Values estimated by a neural network for possibly hypothetical materials (not calculations)

ML-r2SCAN+rVV10 predicts that the (001) surface of MoO2(SO4) (C2/m) has an ionization potential of 8.9 eV. ML-r2SCAN+rVV10 gives ZrSb4O8(100) surface (Pn-3) an ionization potential of 5.7 eV. ML-r2SCAN predicts that the (121) surface of ErYO3 (Pnma) (remark: 4f levels left out) has an ionization potential of 6.0 eV. ML-r2SCAN predicts that Ca4LaYTe2N2O10(130) surface (Cmc21) has an ionization potential of 4.2 eV. ML-r2SCAN predicts that the (40-41) surface of YZr3O3N3 (R-3) has an ionization potential of 5.1 eV. ML-r2SCAN+rVV10 predicts that Ag2ZnSiSe4(010) surface (Pmn21) has an ionization potential of 5.3 eV. ML-r2SCAN gives the (001) surface of CaGaNbO5 (C2/c) an ionization potential of 6.6 eV. ML-r2SCAN predicts that Lu3InO6(111) surface (Ia-3) has an ionization potential of 5.8 eV. ML-r2SCAN predicts that ordered CaSn0.5Ge0.5Te2(12-2) surface (P2/m) has an ionization potential of 4.5 eV. ML-r2SCAN predicts that BaGe2PN5(001) surface (P212121) has an ionization potential of 4.1 eV. ML-r2SCAN predicts that the (0001) surface of mazorite (Ba3(PO4)2) has an ionization potential of 4.4 eV. ML-r2SCAN gives the (201) surface of KMgAs (P4/nmm) an ionization potential of 3.1 eV. ML-r2SCAN+rVV10 predicts that C4H4N6O2(10-1) surface (P21/c) has an ionization potential of 6.6 eV. ML-r2SCAN predicts that Li4MgN2(001) surface (C2/m) has an ionization potential of 2.7 eV. ML-r2SCAN gives Mn3Ga2Se6(0001) surface (P-31c) an ionization potential of 4.7 eV. ML-r2SCAN+rVV10 gives Ga2AlN3(100) surface (I-4m2) an ionization potential of 5.9 eV. ML-r2SCAN predicts that BeAl2O4(010) surface (Pnma) has an ionization potential of 6.8 eV. ML-r2SCAN+rVV10 gives ordered Ba0.5Sr0.5Hf0.5Zr0.5O3(10-1) surface (P21) an ionization potential of 5.3 eV. ML-r2SCAN predicts that KTiIO6(0001) surface (P312) has an ionization potential of 5.6 eV. ML-r2SCAN+D4 predicts that NaPaS3(10-11) surface (R-3) has an ionization potential of 6.1 eV. ML-r2SCAN predicts that the (130) surface of Cs2WO3(TeO3) (Cc) has an ionization potential of 5.3 eV. ML-r2SCAN gives MnClF(001) surface (P212121) an ionization potential of 6.7 eV. ML-r2SCAN+rVV10 predicts that YBrF2(001) surface (P21/m) has an ionization potential of 8.0 eV. ML-r2SCAN+rVV10 gives KAgSe(110) surface (Cmcm) an ionization potential of 4.1 eV.